Surrogate-model predictions for possibly hypothetical materials:

Crystal & Space group & System & Functional & Remark & Result \\
\hline
AlxGa1−xSb (x = 0.75)/AlAs1−xSbx (x = 0.625), pseudomorphic on InP(001) & - & - & ML-HSE06+SOC & this method failed a lab check & valence band offset (Al0.75Ga0.25Sb relative to AlAs0.375Sb0.625) 0.47 eV \\
(101)-oriented HfMoO5 surface & P41212, No. 92 & from the bulk band edges & ML-HSE & - & E_vac − E_VBM 9.17 eV \\